Calculated results with some random noise added

Task: estimate the approximate HSE06 hybrid DFT result for interstitial H next to interstitial O in alpha-Al2O3 [R-3c].
Answer: double donor level (+2/+1) above Ev 0.87 eV

Task: estimate the approximate HSE06 hybrid DFT result for B on C's site next to a vacancy of C in C [Fd-3m].
Answer: acceptor level (0/-1) above Ev 2.43 eV

Q: What does approximate HSE06 hybrid DFT give for the (V_O + W_Hf) complex in monoclinic hafnium(IV) oxide [P21/c]?
A: The donor level (+1/0) above Ev is 3.49 eV.

Task: estimate the approximate HSE06 hybrid DFT result for O on C's site next to interstitial O in 4H-SiC [P63mc].
Answer: transition level (+2/0) above Ev 0.26 eV

Task: estimate the approximate HSE06 hybrid DFT result for the (Mn_Ga + B_Ga) complex in gallium mononitride.
Answer: double donor level (+2/+1) above Ev 0.25 eV

Q: What does approximate HSE06 hybrid DFT give for the (H_i + Sn_Ga) complex in gallium monoarsenide?
A: The transition level (+2/0) above Ev is 0.6 eV.

Task: estimate the approximate HSE06 hybrid DFT result for the (N_i + S_N) complex in aluminium nitride.
Answer: donor level (+1/0) above Ev 1.42 eV

Q: What does approximate HSE06 hybrid DFT give for the (O_i + H_i) complex in bixbyite yttrium sesquioxide?
A: The double donor level (+2/+1) above Ev is 0.33 eV.